# Estimates from a network trained on simulations for real and hypothetical materials (not calculations)

ML-r²SCAN+rVV10 run on germanium (R-3m, No. 166), dilute Ti impurity finished: solution energy referenced to the solute's elemental chemical potential = 0.75 eV